Neural-network predictions for materials that may not exist:

[ML-r2SCAN] NbCoTiMg (space group I-4m2): elastic constant (C12) = 74 GPa